Rough figures, taken from calculations and perturbed at random

zircon, ZrSiO4, Cl_O–V_O pair with charge +1; approximate r2SCAN (remark: At the highest saddle the closed shell isn't the lowest electronic state); long-range migration barrier (in all three dimensions): 4.47 eV
HfO2 (Pca21), Na_int with charge +1, polar orthorhombic; approximate r2SCAN (remark: 2 of the search's elastic bands or relaxations gave no result, which could hide a lower path); long-range migration barrier (along [0 0 1]): 2.06 eV
GaAs (F-43m), migration of interstitial Ru, zinc-blende, charge +2; approximate r2SCAN (remark: At the highest saddle the closed shell isn't the lowest electronic state; If the spin changes on the way, to 2 unpaired electrons, the barrier in r2SCAN in the smaller cell could be as low as 1.29 eV; If the spin changes on the way, to 4 unpaired electrons, the barrier in r2SCAN in the smaller cell could be as low as 1.36 eV); activation energy for migration (in all three dimensions): 1.59 eV
Si2N2O (Cmc21), Fe migration by the interstitial mechanism, orthorhombic, charge +2, unpaired electrons: 4; approximate HSE06; hopping barrier for long-range diffusion (along [0 0 1]): 0.98 eV
Ga2O3, interstitial Ta atoms in the +5 charge state, β-phase; approximate r2SCAN (remark: In r2SCAN a form with the displaced host atom further from the guest, or the host further rearranged, lies up to 0.3 eV below the lowest compact form; The r2SCAN search in 240 sites also met a path whose top is at only about 1.6 eV); migration barrier (along [0 1 0]): 1.59 eV
bulk 2H-WSe2, +1 state of interstitially diffusing P; approximate HSE06 (remark: r2SCAN's barrier changed by +0.12 eV from the smaller supercell to the larger, so it may not be converged in the cell's size; At the lowest form or the saddle a carrier is only weakly bound, and spreads over much of the supercell); diffusion barrier (within the (0 0 1) plane): 1.23 eV
NiSi, Ni-site Pd with an adjacent Ni vacancy, orthorhombic; approximate r2SCAN; kinetic barrier to long-range diffusion (in all three dimensions): 2.52 eV
bixbyite In2O3, Co interstitial in the +3 charge state; approximate HSE06 (remark: At the highest saddle the closed shell isn't the lowest electronic state; If the spin changes on the way, to 2 unpaired electrons, the barrier in r2SCAN in the smaller cell could be as low as 1.27 eV; If the spin changes on the way, to 4 unpaired electrons, the barrier in r2SCAN could be as low as 1.04 eV; If the spin changes on the way, to 4 unpaired electrons, the barrier in HSE06 could be as low as 0.83 eV); energy barrier for diffusion (excluding formation) (in all three dimensions): 1.65 eV